Estimates for ideal, clean interfaces

| Crystal | Theory | Remark | Work of separation [J m⁻²] |
|---|---|---|---|
| vanadium monoboride (010) on top of V3B2(110) | estimated r2SCAN+rVV10 | - | 5.51 |
| R-3m Y2C(0001) on F-43m ErAuSn(110) | estimated r2SCAN+rVV10 | this method failed a lab check: work of separation | 2.41 |
| indium phosphide (110) on top of Sr3SiO(001) | estimated r2SCAN+rVV10 | - | 1.43 |
| magnesium(10-11) on top of Ca3VN3(010) | estimated r2SCAN+rVV10 | this method failed a lab check: work of separation | 0.84 |
| Cmcm ZrGe2(001) on Pm-3m KMgF3(100) | estimated r2SCAN+rVV10 | this method failed a lab check: work of separation | 0.63 |
| YZn(100) on top of barium iodide (101) | estimated r2SCAN+rVV10 | this method failed a lab check: work of separation | 0.65 |
| P63/mmc Nb2GaC(0001) on C2/m NbSb2(10-1) | estimated r2SCAN+rVV10 | - | 2.71 |
| F-43m CdSe(100) on Pm-3m KZnF3(100) | estimated r2SCAN+rVV10 | - | 0.55 |